These calculated values have been blurred a little, so none is exact.

In approximate r²SCAN+rVV10 with HSE06 band edges, the valence band lineup (bottom layer measured from the top layer) associated with 1L-ZrS2/1L-ZrSSe (remark: this method failed a lab check: barrier for holes) is about 1.4 eV.
Q: What is the approximate DFT (r2SCAN) ΔE_seg (Si0.25Ge0.75 bulk → interface) for the Ge/Si0.25Ge0.75(001) heterojunction with Cu incorporated interstitially at the interface (1.59×10¹⁴ atoms/cm²) (remark: another sort of site lies lower; the alloy is an ordered stand-in)? A: about 0.03 eV.
This section concerns Fe migration by the interstitial mechanism in LaAlO3 (R-3c, rhombohedral, charge +3, unpaired electrons: 3), whose upper bound to the energy barrier for migration in three dimensions in approximate DFT (r2SCAN) is about 2.65 eV.
The approximate DFT (r2SCAN) data give the segregation energy at the most favorable site for the Co host with W solute at T = 800 K as about -0.8 eV.
Q: What is the approximate hybrid DFT (HSE06) binding energy of the complex (C_O[0] + S_O[0] ⇌ (C_O-S_O)[0], positive = bound) for the C_O–S_O center in beta-gallia (C2/m, monoclinic)? A: 1.21 eV.
The approximate hybrid DFT (HSE06) transition level ε(3+/2+) measured from the VBM for the Si_Sc–Si_Sc center in cubic scandium(III) oxide is 0.7 eV.
Here the work of separation W_sep for P-6m2 MoC(10-10) deposited on Fd-3m ZrW2(111) is given by approximate r²SCAN+rVV10 as 6.01 J/m².
For the CdxMg1−xSe (x = 0.125)/InP interface on InP(110) (remark: this method failed a lab check: barrier for electrons), we find the approximate HSE06 + SOC conduction band lineup (second layer measured from the first layer) to be -0.72 eV.
If approximate hybrid DFT (HSE06) is used for the C_O–H_i center in hafnium dioxide (Pca2_1, orthorhombic) (remark: C_O–H_i(+5) may not be converged), the resulting metastable transition level ε(6+/5+) measured down from the CBM is about 4.91 eV.
For a system consisting of 1L-BiI3/1L-PbI2 (remark: this method failed a lab check: barrier for holes), the approximate r²SCAN+rVV10 with HSE06 band edges valence band lineup (bottom layer measured from the top layer) is about 0.3 eV.
Q: What is the approximate DFT (r2SCAN) ΔE_seg (GaAs bulk → interface) for Bi in place of As at the interface of AlAs on GaAs(001) (0.78×10¹⁴ per cm²)? A: about -0.06 eV.
Going by approximate r²SCAN+rVV10 with HSE06 band edges, the valence band lineup (film measured from the substrate) for Fm-3m HfO2(111)/Cmce LaOS(110) should be -3.3 eV.
